Estimates from a network trained on simulations for real and hypothetical materials.

When boron vacancy diffusion in orthorhombic Mn₂B₇ (Pbam) (path: the easiest) is calculated with ML-r2SCAN on a learned potential's paths, the diffusion barrier is 1.01 eV. We ran ML-HSE06 on melt-quenched amorphous Ge₂₁As₂₆Te₁₉Se₃₄ (remark: a learned potential made the glass) and found that its estimated band gap (tail states excluded) is 1.75 eV. We ran ML-r2SCAN on hexagonal GaLuO₃ (P6₃/mmc) and found that its optical dielectric constant is 3.94. When interstitial H in Ag2HgGeTe2Se2 (C2) is calculated with ML-r2SCAN+rVV10 with HSE06 band edges (remark: further charges may be stable), the (1+/0) charge transition level above the VBM is 0.54 eV. We ran ML-DD-r2SCANH with spin-orbit coupling on stannite GaZn₂CuS₄ and found that its estimated energy band gap is 2.96 eV. We ran ML-r2SCAN on the crystalline Nb₃MoN₄/amorphous HfO₂ interface, with 4.5 O/nm² at the interface (remark: a learned potential made the glass) and found that its W_sep (unrelaxed) is 4.30 J/m2. When BaWO₄(101) (I4₁/a)/La₃TaO₇(110) (Cmcm) is calculated with ML-r2SCAN+rVV10 (remark: this method failed a lab check), the work of separation per unit area is 1.22 J/m2. We ran ML-r2SCAN+rVV10 on melt-quenched amorphous Ta₄₈Ge₂₂Te₃₀ (remark: a learned potential made the glass) and found that its density (d) is 10.33 g/cc.